Rough figures, taken from calculations and perturbed at random

## HfO2 (Pca21), C on O's site next to Ti on Hf's site
approximate HSE results
transition level below conduction band (-3/-4): 0.3 eV